These calculated values have been blurred a little, so none is exact

theta-Al2O3 in C2/m, #12, vacancy–F complex (V_Al–F_O); approximate HSE06 hybrid DFT; binding energy (energy released on pairing) for (F_O–V_Al)^{0} from F_O^{1+} + V_Al^{1-}: 1.71 eV